# Approximate values from a learned model for materials that may not exist (not calculations)

## InAu4Pd3 [Pmma, orthorhombic]
ML-r2SCAN results
interband ε_2 at 1 eV: 28.1

## SrCaCu4Zn2 [R-3m]
ML-r2SCAN results
interband ε_2 at 1 eV: 17.3

## Zr2Mg23Pr6C3 [Fm-3m, cubic]
ML-r2SCAN results
interband ε_2 at 1 eV: 48.2

## TaIr3Be [R-3m]
ML-r2SCAN results
interband ε_2 at 1 eV: 32.5